Hg₂BeSnTe₄ (I4̄2m) / ML-r2SCAN+rVV10 (remark: without LO-TO splitting) / maximum zone-center phonon frequency (no LO-TO splitting): 436 cm⁻¹
K₂CeCoO₄ (I4̄) / ML-r2SCAN+U (remark: without LO-TO splitting) / maximum zone-center phonon frequency (no LO-TO splitting): 606 cm⁻¹
CoGe₂Te₄ (C2) / ML-r2SCAN (remark: without LO-TO splitting) / maximum zone-center phonon frequency (no LO-TO splitting): 249 cm⁻¹
YZn8Bi3Sb4O24 (R32) / ML-r2SCAN (remark: without LO-TO splitting) / maximum zone-center phonon frequency (no LO-TO splitting): 710 cm⁻¹
C₁₄H₈Ti₂O₆U (P1̄) / ML-r2SCAN+rVV10 (remark: without LO-TO splitting) / maximum zone-center phonon frequency (no LO-TO splitting): 3171 cm⁻¹
TiAu₂HfSe₂S₂ (Pmc2₁) / ML-r2SCANh (remark: without LO-TO splitting) / maximum zone-center phonon frequency (no LO-TO splitting): 373 cm⁻¹
Ba₂MnScTe₅ (Cmc2₁) / ML-r2SCAN+rVV10 (remark: without LO-TO splitting) / maximum zone-center phonon frequency (no LO-TO splitting): 245 cm⁻¹
Sr4SbPSe (I4mm) / ML-r2SCAN (remark: without LO-TO splitting) / maximum zone-center phonon frequency (no LO-TO splitting): 258 cm⁻¹
MnRhCuGa (F4̄3m) / ML-r2SCAN (remark: without LO-TO splitting) / maximum zone-center phonon frequency (no LO-TO splitting): 229 cm⁻¹
CuInMo3O8 (P63mc) / ML-r2SCAN (remark: without LO-TO splitting) / maximum zone-center phonon frequency (no LO-TO splitting): 793 cm⁻¹
FrReO₄ (I4₁/a) / ML-r2SCAN (remark: without LO-TO splitting) / maximum zone-center phonon frequency (no LO-TO splitting): 994 cm⁻¹
MnSb (F-43m) / ML-HSE06+D3 (remark: without LO-TO splitting) / maximum zone-center phonon frequency (no LO-TO splitting): 216 cm⁻¹
CaNb3N6 (Immm) / ML-PBEsol+U (remark: without LO-TO splitting) / maximum zone-center phonon frequency (no LO-TO splitting): 935 cm⁻¹
K₆VFeB₂Se₈ (P1) / ML-r2SCAN+rVV10 (remark: without LO-TO splitting) / maximum zone-center phonon frequency (no LO-TO splitting): 872 cm⁻¹
TlErZnTe₃ (Cmcm) / ML-r2SCAN+rVV10 (remark: without LO-TO splitting) / maximum zone-center phonon frequency (no LO-TO splitting): 182 cm⁻¹
Sr₃Ag₂Sc₂O₅S₂ (I4/mmm) / ML-r2SCAN (remark: without LO-TO splitting) / maximum zone-center phonon frequency (no LO-TO splitting): 746 cm⁻¹
CoSbSe (Pbca) / ML-r2SCAN+rVV10 (remark: without LO-TO splitting) / maximum zone-center phonon frequency (no LO-TO splitting): 279 cm⁻¹
gadolinium aluminum garnet (Gd₃Al₅O₁₂) / ML-PBEsol (remark: without LO-TO splitting) / maximum zone-center phonon frequency (no LO-TO splitting): 828 cm⁻¹
Cs₄SrMg₃F₁₂ (R3̄m) / ML-r2SCAN (remark: without LO-TO splitting) / maximum zone-center phonon frequency (no LO-TO splitting): 519 cm⁻¹
ZnScGaO₄ (Cmc2₁) / ML-r2SCAN (remark: without LO-TO splitting) / maximum zone-center phonon frequency (no LO-TO splitting): 688 cm⁻¹
BaTc(BO3)2 (R-3c) / ML-r2SCAN (remark: without LO-TO splitting) / maximum zone-center phonon frequency (no LO-TO splitting): 1273 cm⁻¹
ZrNiB₂ (Pnma) / ML-r2SCAN (remark: without LO-TO splitting) / maximum zone-center phonon frequency (no LO-TO splitting): 759 cm⁻¹
Ca6MnO8 (P-4n2) / ML-r2SCAN+U (remark: without LO-TO splitting) / maximum zone-center phonon frequency (no LO-TO splitting): 571 cm⁻¹
FrSi(P2O7)F (P21) / ML-r2SCAN (remark: without LO-TO splitting) / maximum zone-center phonon frequency (no LO-TO splitting): 1267 cm⁻¹